Estimated by a model fitted to DFT

{"compound": "Ta2Ni(110)/TaN(11-20) [P-6m2] interface", "method": "surrogate r2SCAN+rVV10", "work of separation [J/m²]": 4.8}
{"compound": "Pm-3m YZn(100) on Pnnm PtGe2(010)", "method": "surrogate r2SCAN+rVV10", "work of separation [J/m²]": 2.9}
{"compound": "Ti8C5(01-12)/Ag(100) interface", "method": "surrogate r2SCAN+rVV10", "work of separation [J/m²]": 2.1}
{"compound": "FeAl6(111)/W5Si3(110) interface", "method": "surrogate r2SCAN+rVV10", "work of separation [J/m²]": 3.6}
{"compound": "Pt(110)/PbTi3O7(100) interface", "method": "surrogate r2SCAN+rVV10", "remark": "this method failed a lab check: work of separation", "work of separation [J/m²]": 1.1}
{"compound": "Nb3Si2(110)/Sr2Ge(100) interface", "method": "surrogate r2SCAN+rVV10", "remark": "this method failed a lab check: work of separation", "work of separation [J/m²]": 1.8}
{"compound": "K(110) on PbO(001) (litharge structure)", "method": "surrogate r2SCAN+rVV10", "remark": "this method failed a lab check: a work of adhesion's change between two substrates", "work of separation [J/m²]": 0.3}
{"compound": "NdMg2(100)/TiTc(100) interface", "method": "surrogate r2SCAN+rVV10", "work of separation [J/m²]": 3.6}
{"compound": "Pb(111)/Na2PtO2(011) interface", "method": "surrogate r2SCAN+rVV10", "remark": "this method failed a lab check: work of separation", "work of separation [J/m²]": 0.6}
{"compound": "Fm-3m LuS(100) on P63/mcm Nb5N6(0001)", "method": "surrogate r2SCAN+rVV10", "work of separation [J/m²]": 1.3}
{"compound": "MnPd(001)/YPd3(100) interface", "method": "surrogate r2SCAN+rVV10", "work of separation [J/m²]": 4.3}
{"compound": "MoO2(010) covered by Tl(0001)", "method": "surrogate r2SCAN+rVV10", "remark": "this method has passed no lab check, and failed one on pairs that react", "work of separation [J/m²]": 0.7}
{"compound": "P42/nmc Nb4O5(201) on Fd-3m Si(111)", "method": "surrogate r2SCAN+rVV10", "remark": "this method failed a lab check: work of separation", "work of separation [J/m²]": 2.1}
{"compound": "Mo2C(101)/TaNi3(010) interface", "method": "surrogate r2SCAN+rVV10", "work of separation [J/m²]": 4.6}
{"compound": "Pm-3m TmTl(111) on F-43m InSb(111)A", "method": "surrogate r2SCAN+rVV10", "remark": "this method failed a lab check: work of separation", "work of separation [J/m²]": 1.8}
{"compound": "InF3(11-20)/CrCl3(0001) interface", "method": "surrogate r2SCAN+rVV10", "work of separation [J/m²]": 0.2}
{"compound": "CaSe(100)/BaH2(001) interface", "method": "surrogate r2SCAN+rVV10", "work of separation [J/m²]": 0.5}
{"compound": "YAlO3(001)/ZnTe(110) interface", "method": "surrogate r2SCAN+rVV10", "work of separation [J/m²]": 0.8}
{"compound": "NiGe(011)/SrPd2(111) interface", "method": "surrogate r2SCAN+rVV10", "work of separation [J/m²]": 2.3}
{"compound": "Ni2Ge(001)/TiC(100) interface", "method": "surrogate r2SCAN+rVV10", "work of separation [J/m²]": 3}
{"compound": "brookite-type TiO2(110) covered by K(110)", "method": "surrogate r2SCAN+rVV10", "remark": "this method failed a lab check: a work of adhesion's change between two substrates", "work of separation [J/m²]": 1.3}
{"compound": "LaMg3(111)/Cr2AlC(0001) interface", "method": "surrogate r2SCAN+rVV10", "work of separation [J/m²]": 3}
{"compound": "Pnma NaMgF3(001) on Cmce BaSiN2(010)", "method": "surrogate r2SCAN+rVV10", "work of separation [J/m²]": 0.5}
{"compound": "InGaP2(112) [zincblende (110)]/Rb2PtCl6(110) interface", "method": "surrogate r2SCAN+rVV10", "work of separation [J/m²]": 0.3}
{"compound": "P63/mmc K3Bi(0001) on F-43m CdSe(110)", "method": "surrogate r2SCAN+rVV10", "work of separation [J/m²]": 0.5}
{"compound": "MoSi2(001)/PdS(001) interface", "method": "surrogate r2SCAN+rVV10", "remark": "this method failed a lab check: work of separation", "work of separation [J/m²]": 2.2}
{"compound": "ScB2(11-20)/Sr2Sn(001) interface", "method": "surrogate r2SCAN+rVV10", "remark": "this method failed a lab check: work of separation", "work of separation [J/m²]": 1.5}
{"compound": "Pm-3m YbHg(100) on Pnma SrCaGe(001)", "method": "surrogate r2SCAN+rVV10", "remark": "this method failed a lab check: work of separation", "work of separation [J/m²]": 1.4}
{"compound": "AuSn(0001)/BaCu2Se2(101) interface", "method": "surrogate r2SCAN+rVV10", "remark": "this method failed a lab check: work of separation", "work of separation [J/m²]": 1.3}
{"compound": "Na3P(0001)/YN(100) interface", "method": "surrogate r2SCAN+rVV10", "work of separation [J/m²]": 0.5}
{"compound": "Ag(100)/ZrTe(10-10) interface", "method": "surrogate r2SCAN+rVV10", "work of separation [J/m²]": 1}
{"compound": "La3TaO7(110)/Cu2CdSiSe4(010) interface", "method": "surrogate r2SCAN+rVV10", "work of separation [J/m²]": 0.8}